Estimates, from a fitted model

Columns: ML-estimated bulk modulus B [GPa]; ML-estimated Debye temperature Θ_D [K]; ML-estimated average volume per atom [Å³/atom]; ML-estimated formation enthalpy [eV/atom]
BaCaGe₂O₆ (P2₁/m) 76, 388, 14.80, -2.64
Ga₄GeC₄ 131, 513, 13.37, 0.17
Ca₄Y₃Si₁₃N₂₃ 181, 742, 11.39, -1.49
LiNdGe 61, 321, 21.9, -0.75
Ga₆P₅ 85, 428, 20.3, -0.51
P₃Pt₁₃ 238, 198, 14.90, -0.21
CaN 65, 457, 17.34, -0.83
CaGd₂Al₂O₇ 179, 587, 11.07, -3.64
CeAs₂ (P2₁/c) 74, 278, 23.6, -1.14
CaGe(OH)6 (P42/n) 50, 455, 9.20, -1.62
Sm2Pt2O7 209, 414, 12.45, -2.21
GdNi4Ge 141, 329, 14.05, -0.49
SrRu₄P₁₂ 171, 565, 15.42, -0.64
Ca₂AlRu₂ 85, 284, 20.8, -0.24
NaReO₃ 173, 474, 11.36, -1.80
WF3 (Pnma) 33.0, 243, 13.86, -2.30
Rb₃NbS₄ 18.1, 167, 32.2, -1.40
Na₄Al₃Ge₃PO₁₂ (P-43n) 67, 428, 15.18, -2.48
Sn₂Bi₂O₇ 167, 406, 13.36, -1.66
Sn₀.₉₄Pt₀.₀₆S₂ 32.8, 232, 22.6, -0.50
Cu2O0.9N0.1 110, 181, 13.07, -0.50
Ba₂Au₇.₂₃Al₁.₇₇ 77, 155, 22.0, -0.55
K₂Ge₆O₁₃ 88, 448, 13.13, -2.04
NdNi₀.₇₂Sb₀.₁₀₇Bi₂.₀₃₃ (P4/nmm) 73, 186, 25.7, -0.65
AgNbBC 191, 446, 11.70, -0.35
KAlInFeAs₃ 33.3, 221, 24.8, -0.46
HoZnSi₄N₇ 200, 700, 10.89, -1.32
Ti2CTe 144, 474, 15.09, -0.95
PrB₂Co₃ 191, 550, 11.57, -0.39
ZrO₃ (P2₁/m) 134, 503, 11.64, -2.92
Co₃Si₄ (Immm) 185, 564, 12.14, -0.39
Sb₂TeI 31.8, 150, 35.1, -0.16